Surrogate-model predictions

The 1NN complex of one In atom in place of a host Ge atom with one Zn atom in place of a host Ge atom in germanium was studied in ML-predicted HSE06 (remark: shallow levels aren't counted), where its transition level for -1/-2 relative to the VBM equals 0.33 eV.

W substituting for Hf paired with an extra, interstitial Cu atom in m-HfO2 was studied in ML-estimated HSE06, where its neutral binding energy equals 0.96 eV.

Within ML-HSE06, interstitial chromium beside boron at a carbon site in diamond (C) is found to have a binding energy (positive if they attract) (Fermi level at the valence band's top) of 2.95 eV.

Cd on the Ga sublattice directly beside an interstitial Cu atom in wurtzite GaN was studied in estimated HSE06, where its pair binding energy at total charge +1 equals 1.32 eV.